Surrogate-model predictions (not simulated directly)

Calculations on Cs4AuIBr2 (space group P2/m) with ML-HSE06 yield a predicted band-gap energy of 4.02 eV.
With ML-HSE06, we obtain for AlPSe4 (space group I222) a predicted band-gap energy of 2.29 eV.